A machine-learned model estimated all of the following values to approximate the stated functional; they are not calculations or measurements. Some random noise has been added.

For the interface segregation energy (lowest-energy interface site minus semiconductor bulk site) for Be occupying one Ge site at an interface site in the Yb3Ge5/Ge(111) stack (remark: an idealized interface), the estimated r2SCAN value is about -0.69 eV.
Estimated HSE06 puts the binding energy for a single Cd atom replacing Zn and one Te atom in place of a host O atom in adjacent positions in the wurtzite ZnO lattice (remark: all defects neutral) at about 0.4 eV.
Method: estimated HSE06; property: defect-pair binding energy (all species neutral, positive for attraction); structure: a defect pair in SiGe (F-43m) with Ba occupying one Si site next to a single As atom replacing Si; value: 1.18 eV.
If estimated HSE06 is used for fluorite CaF2 containing Br at a site normally held by F and a single Ta interstitial as nearest neighbours (remark: all defects neutral), the resulting defect-pair binding energy is about -0.1 eV.
[estimated r2SCAN+rVV10] The separation energy per unit area (after relaxation, impurity kept on the side that minimizes the energy) for the Ru(0001)/Hf-ended HfB2(0001) (aluminium diboride structure) stack with 13.5 atoms of C per square nanometre between the layers (remark: this method has passed no lab check, and failed one on pairs that react) is 4.0 J/m².
Modelling the Au_i defect at the plane of contact between La and Ge(111) (remark: an idealized interface) with estimated r2SCAN, one finds that the solute segregation energy (energy with the dopant at its preferred interface site less that with it in the semiconductor) is -4.2 eV.
For a system consisting of the 1NN complex of Cl at a site normally held by O with Cr substituting for In in bixbyite In2O3, the estimated HSE06 complex binding energy (sum of the two neutral formation energies minus that of the neutral pair) is 0.5 eV.
Our estimated HSE06 estimate of the neutral-state binding energy for Na at an interstitial site next to the V_Sb defect in zinc-blende GaSb is 1.1 eV.
Estimated HSE06 predicts the interstitial-to-cluster binding energy for the Li interstitial trapped by a dopant-vacancy complex of composition SV in silicon (remark: all defects neutral) to be about 2.2 eV.
The estimated r2SCAN functional places the solute segregation energy (energy with the dopant at its preferred interface site less that with it in the semiconductor) for one Pd atom in an interstitial position at the boundary between Ge(110) and a film of Lu3Si5 (remark: an idealized interface) at -2.4 eV.
If you need the binding energy for the nearest-neighbour configuration of Mg at a site normally held by Si and a single Zn interstitial in SiGe, ordered as zinc blende (the real alloy is random) (remark: all defects neutral), estimated HSE06 gives 2.0 eV.
For a complex of the Pd interstitial and an extra Ag atom between lattice sites at nearest-neighbour separation in InP, the estimated HSE06 pair dissociation energy (energy needed to split the neutral pair into isolated neutral defects) is about 0.7 eV.
